{"compound": "RhAlO₃(011̄2) surface", "space_group": "R3̄", "method": "ML-r²SCAN", "surface formation energy [J m⁻²]": 1.79}
{"compound": "Fm3̄m Cu(100) deposited on P6₃cm YInO₃(101̄0)", "method": "ML-r²SCAN+rVV10 with HSE06 band edges", "remark": "this method failed a lab check", "Φ_Bn [eV]": 0.65}
{"compound": "K₃La₂Ag₃BiCl₁₅", "space_group": "Cm", "method": "ML-r²SCAN+rVV10", "valence-band hole effective mass [mₑ]": 2.67}
{"compound": "Rb₃SiSe₃(1 1 0) surface", "space_group": "Pna2₁", "method": "ML-r²SCAN", "NH₃ adsorption energy (r2SCAN) [eV]": -0.69}
{"compound": "Al₂O₃-ZrO₂-TiO₂ glass (45.9 mol% ZrO₂ and 5.9 mol% TiO₂, balance Al₂O₃)", "method": "ML-r²SCAN+rVV10", "remark": "a learned potential made the glass", "volumetric mass density [g/cc]": 4.05}
{"compound": "CuV₂O₆", "space_group": "P1̄", "system": "Cu vacancy (v_{Cu}) diffusion, ion charge: 2, path: the easiest", "method": "ML-r²SCAN on a learned potential's paths", "migration energy [eV]": 0.94}
{"compound": "P63/mmc MoSe2(0001) on Fd-3m La2Zr2O7(110)", "method": "ML-r²SCAN+rVV10", "remark": "this method failed a lab check", "interface separation energy [J m⁻²]": 0.31}
{"compound": "AlAs–Zn₀.₄₃₇₅Cd₀.₅₆₂₅S heterointerface, (001) orientation, at the in-plane lattice constant of In₀.₁₂₅Ga₀.₈₇₅As", "method": "ML-HSE06 + spin-orbit coupling", "remark": "this method failed a lab check", "conduction-band offset (second layer minus the first layer) [eV]": -0.58}
{"compound": "V₃Ge contact to ZnS(001)", "method": "ML-r²SCAN with HSE06 band edges", "remark": "this method failed a lab check", "Φ_Bn [eV]": 1.28}
{"compound": "HfZrAl₆Zn₈", "space_group": "R3̄m", "method": "ML-r²SCAN", "bulk modulus [GPa]": 106}
{"compound": "MgGa₂ contact to CdSe(0001)", "method": "ML-r²SCAN with HSE06 band edges", "remark": "this method failed a lab check", "Φ_Bn [eV]": -0.43}
{"compound": "Y₁₁Ag₄In₉", "space_group": "Cmmm", "method": "ML-r²SCAN", "estimated E_g [eV]": 0.00}
{"compound": "Sr₀.₅₂Si₀.₄₈OxNy glass (N/(N+O) = 0.39)", "method": "an ML model of a learned potential", "volumetric mass density [g/cc]": 3.80}
{"compound": "Sb", "space_group": "R-3m", "system": "dilute S solute", "method": "ML-r²SCAN+rVV10", "dissolution energy from the elemental solute [eV]": 0.23}
{"compound": "amorphous Zr49La29Nb22 oxide", "method": "ML-r²SCAN", "remark": "a learned potential made the glass", "ε_s": 24.0}
{"compound": "Ga₂V₂S₅", "space_group": "P3̄m1", "method": "ML-r²SCANh", "remark": "without LO-TO splitting", "highest phonon wavenumber at q = 0 (without LO–TO splitting) [1/cm]": 418}
{"compound": "Cu₇SiSn₇As₉P₁₄", "space_group": "I4̄2d", "method": "ML-r²SCAN, quasi-harmonic to first order", "average linear CTE at room temperature (r2SCAN) [ppm/°C]": 7.6}
{"compound": "amorphous SiO2/HfO2 with an oxide layer of 75% Tc and 25% Ti", "method": "ML-r²SCAN", "remark": "a learned potential made the glass; this method failed a lab check; the HfO2 is largely crystalline", "gate threshold voltage shift [V]": -0.175}
{"compound": "V₂GaAg₉S₁₁", "space_group": "P2₁/c", "method": "ML-r²SCAN+rVV10", "formation energy per atom [eV atom⁻¹]": -0.41}
{"compound": "Ba₂SiN₂(1 1 0) surface", "space_group": "P4₂/mbc", "method": "ML-r²SCAN", "WF [eV]": 1.98}
{"compound": "Li₂₀InB₃S₁₆(0 1 0) surface", "space_group": "Pmmn", "system": "from the bulk band edges", "method": "ML-r²SCAN", "VBM depth below vacuum [eV]": 5.56}
{"compound": "amorphous Hf55Sr23Ti22 oxide", "method": "ML-r²SCAN+rVV10", "remark": "a learned potential made the glass", "per-atom formation energy [eV atom⁻¹]": -3.60}
{"compound": "C₈H₇F₃O₆PbS", "space_group": "P1̄", "method": "ML-HSE06", "estimated E_g [eV]": 4.77}
{"compound": "Mg(0001) on ZnO(11−20) (wurtzite structure)", "method": "ML-r²SCAN+rVV10", "remark": "this method failed a lab check", "work of interfacial separation per unit area [J m⁻²]": 1.63}